None of the values below was calculated or measured; each is a machine-learned estimate of what the named method would yield. Some random noise has been added.

The surrogate r2SCAN result for the solute segregation energy (energy with the dopant at its preferred interface site less that with it in the semiconductor) of interstitial iron placed at the La-on-Si(001) interface (remark: an idealized interface) is -2.34 eV.
Based on surrogate r2SCAN, the segregation energy (negative when the best interface site is more stable than a site inside the semiconductor) for a single nitrogen atom replacing Si sitting between the Ti2Pd3 film and the Si(001) surface (remark: an idealized interface) is estimated at -2.6 eV.
Density functional theory with surrogate r2SCAN puts the segregation energy per dopant atom for sodium at an interstitial site at the Ge(001) face beneath a layer of Ru (hcp) (remark: an idealized interface) at -1.88 eV.
For a system consisting of one hydrogen atom in an interstitial position at the interface of Ge(111) with an overlayer of TiSi (FeB type) (remark: an idealized interface), the surrogate r2SCAN interface segregation energy is about -1.9 eV.
For the dopant segregation energy of the Ag_i defect at the boundary between Ge(001) and a film of a-HfO2 (remark: an idealized interface; a learned potential made the glass), surrogate r2SCAN yields about -1.17 eV.
Method: surrogate r2SCAN; property: interface segregation energy (referenced to the dopant inside the semiconductor, negative if the best interface site attracts it); structure: a substitutional beryllium atom at the boundary between Si(001) and a film of LaC2 (remark: an idealized interface); value: about -2.08 eV.
Density functional theory with surrogate r2SCAN puts the segregation energy per dopant atom for the F_i defect at the interface of Si(111) with an overlayer of Ni3Ge (remark: an idealized interface) at -0.84 eV.
Note that the surrogate r2SCAN segregation energy (negative when the best interface site is more stable than a site inside the semiconductor) for aluminum at a site normally held by Si located at the SiGe(001)/Sc boundary (remark: an idealized interface) is -0.7 eV.
Surrogate r2SCAN interface segregation energy for the Bi_Ge substitutional defect at the interface of WC on Ge(111) (remark: an idealized interface): -0.51 eV.
The segregation energy (dopant energy at the best interface site minus that inside the semiconductor) for nitrogen on a host lattice site at the Hf5Ge3/SiGe(001) interface (remark: an idealized interface), according to surrogate r2SCAN, is about -4.48 eV.
